Estimates, from a fitted model

# ML-estimated room-temperature thermal conductivity [W/m·K]; ML-estimated Debye temperature [K]; ML-estimated bulk modulus [GPa]
Gd2Hf2S7 = 1.01 288 80
Mg0.55Zn0.45S = 5.8 349 66
Bi2 Br9 K3 = 0.331 132 14
Ga1 K9 Se6 = 1.04 184 20
Ca0.98Mg0.02CO3 (R-3c, #167) = 2.90 500 73
CrBiS = 1.88 183 49
Br3 I6 La2 Rb3 = 0.442 118 13
Ge1 Sn1 Te3 = 1.22 151 28
Ca0.95Sr0.05H2O2 = 11.4 402 33
In1 Te6 Tl9 = 0.384 112 24
Zr2Sc2O7 = 2.49 643 180
Cd1 F12 Ga2 Ge1 = 2.84 333 30
Ge0.85Sn0.15 = 5.2 321 71
CoAl1.96Cr0.04O4 = 8.3 749 220
Al4 S7 Sn1 (Pc, #7) = 1.46 300 31
Ta1 Te1 (P-6m2, #187) = 10.9 203 68
CsLaCuSe3 = 0.75 173 28
LaC6N9 (Cmcm) = 4.98 335 37
As2 Mn2 Yb1 = 4.36 267 55
As5 Be2 In1 Sn2 = 4.56 313 68
NbNiSb = 7.7 298 140
Ca2 S4 Ti1 = 1.58 329 48
Ca2.87Na0.01Fe0.09Mn0.03Al2Si3O12 = 6.7 812 170
P2 Pr1 Pt2 = 15.2 274 150